Estimates, from a fitted model

Columns: ML-estimated polycrystalline shear modulus [GPa]; ML-estimated melting point [K]
LaAl1.2Ni3.8 | 56, 1500
Mg0.1Cd0.9 | 16.8, 600
Cu0.88Co0.12MnSb | 35.9, 1100
NbCo6Mo | 117, 1700
In3Fe | 47.4, 950
Ir0.546Rh0.364Se2 | 48.2, 1400
Sc4Ge3 | 54, 1800
Mn0.04Hf0.96Cd0.967 | 42.8, 1500
V2SC | 109, 2200
P213 Li2Ca2S3O12 | 25.7, 1100
Ag2Ga0.03Ge0.97S3 | 15.1, 980
H0.94F0.06 | 1.60, 45
zinc nitride fluoride | 40.7, 1500
Hf2W3 | 91, 2900
TaTiHgO6 | 55, 1400
Mg2MnH2O5 | 69, 1400
Al0.94Ge0.06 | 33.6, 880
Nd2CaY2O7 | 68, 2300
Hg3Sb1.99Te0.01 | 10.8, 520
Mn2B2Rh | 110, 1700
Eu2Fe2MgO7 | 71, 1900
CaS2O5 | 13.3, 760
CeCo2As1.48Ge0.52 | 67, 1500
Eu1.88Sm0.12B2O5 | 42.6, 1600